About these data: all values are estimated by a machine-learned model of the named method and are neither calculated nor measured. Some random noise has been added.

The table lists the ML-predicted r2SCAN+rVV10 relaxed separation work (lower of the values for leaving the impurity on the film or on the substrate) for the Ag(111)/Mo5Si3(101) (W5Si3 structure) interface after the addition of Zr impurities at 8.7e14 cm⁻² (remark: this method has passed no lab check, and failed one on pairs that react) as 2.7 J/m2.
The short answer is that the ML-predicted r2SCAN relaxed work of separation (impurity left on the energetically preferred surface) for a layer of W(110) on a substrate of N-ended TaN(11-21) (ε-TaN structure) with 5.0 C atoms per square nanometre sandwiched between them (remark: not checked against measurements) is about 3.0 J/m².
Note on the Co(0001)/N-ended MoN(11-20) (δ-MoN structure) junction incorporating N at 1/2 monolayer coverage (remark: this method has passed no lab check, and failed one on pairs that react): interfacial work of separation (both surfaces relaxed, impurity retained by the one that binds it more strongly) with ML-predicted r2SCAN+rVV10 is 1.0 J/m2.
In the case of an interface holding N at a dose of 3.9e14 cm^-2 between K(110) and Co2Si-type Ni2Si(100) (remark: this method has passed no lab check, and failed one on pairs that react), the work of separation (relaxed separated slabs minus the joined interface, per unit area, with the impurity on its preferred side) from ML-predicted r2SCAN+rVV10 is 1.7 J/m².
The relaxed interfacial work of separation obtained with ML-predicted r2SCAN for a layer of In(101) on a substrate of Al-ended 211 MAX-type Ta2AlC(0001) with P at a coverage of 0.20 ML sandwiched between them (remark: not checked against measurements) is about 0.8 J/m².
For the interface between Au(111) and O-ended PtCoO2(0001) (delafossite structure) containing S at a dose of 8.3e14 cm^-2 (remark: this method has passed no lab check, and failed one on pairs that react), the ML-predicted r2SCAN+rVV10 work of separation (relaxed, with the impurity staying on whichever surface gives the lower energy) is about 1.5 J/m².
With ML-predicted r2SCAN, the relaxed work of adhesion for an overlayer of Cr(110) on wurtzite-type ZnO(10-10) with a sheet density of 8.0e14 Mg atoms per cm² at the buried interface (remark: not checked against measurements) is about 1.9 J/m².
Modelling the interface between Pd(001) and rutile-type RuO2(110) containing 4.1e14 B atoms per square centimetre (remark: this method has passed no lab check, and failed one on pairs that react) with ML-predicted r2SCAN+rVV10, one finds that the separation energy per unit area (after relaxation, impurity kept on the side that minimizes the energy) is 2.05 J/m².
For the Ni(111)/Bi2O3(-101) (bismite structure) interface with 3.3e14 atoms/cm² of B (remark: not checked against measurements), the ML-predicted r2SCAN separation energy per unit area (after relaxation, impurity kept on the side that minimizes the energy) is about 2.2 J/m².
Next is rock salt-type TaN(001) covered first with a sheet density of 1.0e15 C atoms per cm² and then with Cu(001) (remark: this method has passed no lab check, and failed one on pairs that react), where ML-predicted r2SCAN+rVV10 puts the interfacial work of separation at 3.0 J/m².
Estimated relaxed separation work for the Rh(001)-on-AlF3(10-10) (rhombohedral trifluoride structure) interface carrying F impurities at 1.1e15 cm⁻² (remark: this method failed a lab check: a work of adhesion's change between two substrates) (ML-predicted r2SCAN+rVV10): 0.3 J/m2.
Result for an interface holding F impurities at 1.1e15 cm⁻² between Cr(110) and HfO2(-111) (baddeleyite structure) (remark: this method failed a lab check: a work of adhesion's change between two substrates), ML-predicted r2SCAN+rVV10 level, relaxed work of separation: 0.9 J/m².
Based on ML-predicted r2SCAN, the interfacial work of separation (both surfaces relaxed, impurity retained by the one that binds it more strongly) for the Cr(110)/B-ended aluminium diboride-type ScB2(11-21) junction incorporating O at 0.43 monolayer coverage (remark: not checked against measurements) is estimated at 2.5 J/m2.
